## Sr2Au7Si12 [P-6, hexagonal]
ML-DFT (r2SCAN) results
lowest free-carrier plasma energy: 1.61 eV

## Sc3PtN [Imma, orthorhombic]
ML-DFT (r2SCAN) results
lowest free-carrier plasma energy: 2.26 eV